{"compound": "CrTa2O8", "space_group": "C2/c, monoclinic", "method": "ML-DFT (r2SCAN)", "vibrational free energy (600 K) [meV/atom]": -38}
{"compound": "Na6CoRu2O12", "space_group": "C2/m, monoclinic", "method": "ML-r2SCAN+U", "vibrational free energy (600 K) [meV/atom]": -56}
{"compound": "Rb2LaNpGe7Se12", "space_group": "P2/m, monoclinic", "method": "ML-r2SCAN+rVV10", "vibrational free energy (600 K) [meV/atom]": -209}
{"compound": "BaPdGe", "space_group": "P4/mmm, tetragonal", "method": "ML-DFT (r2SCAN)", "vibrational free energy (600 K) [meV/atom]": -226}
{"compound": "NaTmSc4Sb2O13", "space_group": "R32, rhombohedral", "method": "ML-DFT (r2SCAN)", "vibrational free energy (600 K) [meV/atom]": -41}
{"compound": "S2Mn3O8", "space_group": "C2/m, monoclinic", "method": "ML-r2SCAN+U", "vibrational free energy (600 K) [meV/atom]": -26}
{"compound": "S3AlB4", "space_group": "Pmmm, orthorhombic", "method": "ML-DFT (r2SCAN)", "vibrational free energy (600 K) [meV/atom]": 4}
{"compound": "ZnBe7O8", "space_group": "P-4m2, tetragonal", "method": "ML-DFT (r2SCAN)", "vibrational free energy (600 K) [meV/atom]": 52}
{"compound": "La2Er3Bi3S12", "space_group": "C2/m, monoclinic", "method": "ML-DFT (r2SCAN)", "vibrational free energy (600 K) [meV/atom]": -166}
{"compound": "CsCoIrO6", "space_group": "P312, trigonal", "method": "ML-r2SCAN+U", "vibrational free energy (600 K) [meV/atom]": -52}
{"compound": "NaBaIrH6", "space_group": "F-43m, cubic", "method": "ML-DFT (r2SCAN)", "vibrational free energy (600 K) [meV/atom]": 41}
{"compound": "VZnHg3S6", "space_group": "R3m, rhombohedral", "method": "ML-r2SCAN+rVV10", "vibrational free energy (600 K) [meV/atom]": -174}
{"compound": "CoCu3", "space_group": "Pm-3m", "method": "ML-DFT (r2SCAN)", "vibrational free energy (600 K) [meV/atom]": -136}
{"compound": "YMg2Co9", "space_group": "P6_3/mmc, hexagonal", "method": "ML-DFT (r2SCAN)", "vibrational free energy (600 K) [meV/atom]": -136}
{"compound": "Nb4NiP", "space_group": "P4/mcc, tetragonal", "method": "ML-DFT (r2SCAN)", "vibrational free energy (600 K) [meV/atom]": -122}
{"compound": "Sr2CuAuO4", "space_group": "P4/mmm", "method": "ML-DFT (r2SCAN)", "vibrational free energy (600 K) [meV/atom]": -108}